Surrogate-model predictions

ML-predicted HSE06 gives the Mo_Zr substitutional defect adjacent to the As-on-Zr substitution in monoclinic ZrO2 (P21/c) (remark: shallow levels aren't counted) a transition level for +2/0 relative to the VBM of 2.98 eV.
surrogate HSE06 predicts that substitutional Sc on the Al site next to a single Na atom replacing Al in 2H-AlN (remark: shallow levels aren't counted) has a transition level above valence band (+1/0) of 0.39 eV.
estimated HSE06 gives the Ba_Hf-Re_Hf complex in monoclinic HfO2 (remark: shallow levels aren't counted) a 0/-1 level relative to the VBM of 3.07 eV.
surrogate HSE06 gives a complex of C at a site normally held by O and the V_O defect at nearest-neighbour separation in theta-Al2O3 (remark: shallow levels aren't counted) a +1/0 ionization level above the VBM of 3.35 eV.
surrogate HSE06 gives fluorine substituting for oxygen paired with silicon substituting for hafnium in Hf0.5Zr0.5O2 in hafnia's polar orthorhombic form, with Hf and Zr in alternate (001) planes (remark: shallow levels aren't counted) a thermodynamic -1/-3 level above the valence band of 5.24 eV.
ML-estimated HSE06 predicts that the nearest-neighbour configuration of substitutional Te on the C site and the Ti-on-Si substitution in 4H-SiC (remark: shallow levels aren't counted) has a transition level above valence band (+1/0) of 2.51 eV.
ML-HSE06 predicts that interstitial F next to interstitial N in wurtzite GaN (remark: shallow levels aren't counted) has a thermodynamic charge transition level (0/-1) from the valence band of 2.5 eV.
estimated HSE06 gives the C_O-V_O pair in rock-salt MgO (remark: shallow levels aren't counted) a transition level above valence band (+4/+2) of 1.58 eV.
surrogate HSE06 gives I on O's site next to Zn on Si's site in α-quartz SiO2 (remark: shallow levels aren't counted) a thermodynamic +2/+1 level above the valence band of 0.83 eV.
estimated HSE06 predicts that Si on Zn's site next to Ta on Zn's site in wurtzite ZnO (remark: shallow levels aren't counted) has a thermodynamic charge transition level (+5/+4) from the valence band of 1.23 eV.
surrogate HSE06 gives a Be atom at an interstitial site next to an extra, interstitial H atom in β-Si3N4 (remark: shallow levels aren't counted) a ε(+3/+1) referenced to the valence band edge of 1.17 eV.
ML-HSE06 predicts that Ge substituting for B next to Zn replacing a B atom in bulk hexagonal BN (remark: shallow levels aren't counted) has a thermodynamic 0/-2 level above the valence band of 4.19 eV.
estimated HSE06 predicts that a complex of a cobalt interstitial and an extra, interstitial potassium atom in bulk 2H-WSe2 (remark: shallow levels aren't counted) has a +1/0 charge-state transition energy above the VBM of 1.39 eV.
surrogate HSE06 predicts that Li substituting for La and Ge occupying one La site side by side in hexagonal La2O3 (remark: shallow levels aren't counted) has a (-1/-3) level measured from the valence band maximum of 3.6 eV.
ML-estimated HSE06 predicts that a complex of substitutional Lu on the In sublattice and Mo in place of one In atom in bixbyite In2O3 (remark: shallow levels aren't counted) has a ε(+3/+2) referenced to the valence band edge of 1.63 eV.